Task: estimate the ML-HSE06 result for NbSbO4 in Pc.
Answer: estimated fundamental gap including spin–orbit effects 3.33 eV

Task: estimate the ML-HSE06 result for B2 Ca3 N4 in I41/acd, #142.
Answer: estimated fundamental gap including spin–orbit effects 3.40 eV

Task: estimate the ML-r2SCAN+rVV10 result for Br24 Ca9 Cs2 Rb4 in C2/m, #12.
Answer: estimated fundamental gap including spin–orbit effects 4.83 eV

Task: estimate the ML-r2SCAN result for La1 Mg4 Rh1 Zn2 in P3, #143.
Answer: estimated fundamental gap including spin–orbit effects 0.00 eV

Task: estimate the ML-r2SCAN+rVV10 result for La1 Sc4 Te5 in Immm, #71.
Answer: estimated fundamental gap including spin–orbit effects 0.00 eV

Q: What does ML-HSE06 give for As2 Ba10 Se7 in P21/c, #14?
A: The estimated fundamental gap including spin–orbit effects is 1.52 eV.

Task: estimate the ML-HSE06 result for Ca1 O9 Ra3 Ta2 in P-1, #2.
Answer: estimated fundamental gap including spin–orbit effects 5.08 eV

Q: What does ML-HSE06 give for Ge1 In1 S1 Sb1 in R3m, #160?
A: The estimated fundamental gap including spin–orbit effects is 0.39 eV.